Neural-network predictions for known or invented materials (not calculations).

Compound & Space group & Method & g(E$_{F}$) [per eV per atom] \\
\hline
Ba$_{3}$BAs & P2$_{1}$/m & ML-r²SCAN+rVV10 & 0.364 \\
Sn$_{3}$Fe$_{4}$Ti$_{28}$Ca$_{21}$Ba$_{8}$ & P-1 & ML-r2SCAN meta-GGA & 0.688 \\
Mo$_{6}$PuTe$_{8}$ & R-3 & ML-r2SCAN meta-GGA & 0.524 \\
Zn$_{2}$AuTi & F-43m & ML-r2SCAN meta-GGA & 0.465 \\
Y$_{2}$MnCaN$_{4}$ & Cmcm & ML-r2SCAN meta-GGA & 0.119 \\
Zn$_{7}$CuBa$_{2}$ & P-4m2 & ML-r2SCAN meta-GGA & 0.616 \\
RuTaTi$_{2}$ & P4/mmm & ML-r2SCAN meta-GGA & 0.86 \\
Rh$_{5}$RuLa$_{6}$ & Cmmm & ML-r2SCAN meta-GGA & 0.399 \\
Ir$_{3}$Ba$_{4}$O$_{10}$ & I4/mmm & ML-r2SCAN meta-GGA & 0.399 \\
BeMnAsO & P4/nmm & ML-r2SCAN meta-GGA & 0.213 \\
hexagonal Ti$_{5}$Si$_{3}$ & - & ML-r2SCAN meta-GGA & 0.510 \\
InAg$_{5}$Pt & P4/mmm & ML-r2SCAN meta-GGA & 0.295 \\